These calculated values have been blurred a little, so none is exact.

The approximate r2SCAN+rVV10 with HSE06 band edges number for the electron barrier of the Co(10-10)–single-layer Bi2Se3 interface (remark: the sheet didn't stay whole; this method failed a lab check: a barrier's change between two contacts, against spectra) is -0.21 eV.
According to approximate r2SCAN+rVV10 with HSE06 band edges, the electron barrier for HfSiS(001) (P4/nmm)/GdTaO4(11-1) (P2/c) (remark: this method failed a lab check: a barrier's change between two metals on one substrate; 4f levels left out) equals about 2.3 eV.
For the VPd3/O-terminated diamond(110) metal-semiconductor junction (remark: this method failed its lab check), we find the approximate r2SCAN with HSE06 band edges electron barrier to be about 3.32 eV.
For Mo2C(010) (Pbcn)/GaN(110) (F-43m) (remark: this method failed a lab check: a barrier's change between two metals on one substrate), the approximate r2SCAN+rVV10 with HSE06 band edges electron barrier is 0.86 eV.
With the approximate r2SCAN with HSE06 band edges functional, the electron barrier for VCoSi on AlGaN2(0001) (remark: this method failed its lab check) works out to 1.30 eV.
Next is Ni(111) in contact with BaWO4(101), where approximate r2SCAN+rVV10 with HSE06 band edges puts the electron barrier at about 2.15 eV.
For Mo(110) in contact with LaAlO3(10−14), the approximate r2SCAN+rVV10 with HSE06 band edges electron barrier is 1.27 eV.
Using approximate r2SCAN with HSE06 band edges, we find that the electron barrier for the LaGe/GaAs(110) metal-semiconductor junction (remark: this method failed its lab check) is about 0.95 eV.
Note that the approximate r2SCAN with HSE06 band edges electron barrier for the VPd2/GaN(000-1) metal-semiconductor junction (remark: this method failed its lab check) is 1.37 eV.
The table lists the approximate r2SCAN with HSE06 band edges electron barrier for the AuPb2/ZnO(0001) metal-semiconductor junction (remark: this method failed its lab check) as about -0.46 eV.
For Bi(0001) in contact with brookite-structured TiO2(110), approximate r2SCAN+rVV10 with HSE06 band edges gives the electron barrier as 0.72 eV.
For the electron barrier for the VSi2/CdZnTe2(001) metal-semiconductor junction (remark: this method failed a lab check: a barrier's change between two contacts on one III–V crystal; this method failed a lab check: a barrier's change between two nitrides or other such compounds on Si or Ge), the approximate r2SCAN with HSE06 band edges value is 0.69 eV.
At the approximate r2SCAN+rVV10 with HSE06 band edges level, the electron barrier for I41md NbAs(103) on P63/mmc WS2(0001) (remark: this method failed a lab check: a barrier's change between two metals on one substrate) is 1.2 eV.
Estimated electron barrier for MnIr(112) (P4/mmm)/ZnS(110) (F-43m) (remark: this method failed a lab check: a barrier's change between two metals on one substrate) (approximate r2SCAN+rVV10 with HSE06 band edges): 1.36 eV.
Estimated electron barrier for the Cr(100)–single-layer MoSi2N4 interface (remark: this method failed a lab check: a barrier's change between two contacts, against spectra) (approximate r2SCAN+rVV10 with HSE06 band edges): about 0.40 eV.
Entry for PtSi on Si(111), with segregated F (remark: this method failed its lab check): approximate r2SCAN with HSE06 band edges electron barrier = 0.8 eV.
Q: What is the approximate r2SCAN+rVV10 with HSE06 band edges electron barrier for MnPt(110) (P4/mmm)/Si3N4(10-10) (P31c) (remark: this method failed a lab check: a barrier's change between two metals on one substrate)? A: about 3.9 eV.
We report the approximate r2SCAN+rVV10 with HSE06 band edges electron barrier for CuZn(110) on LaScO3(100) (orthorhombic perovskite structure) as 2.6 eV.
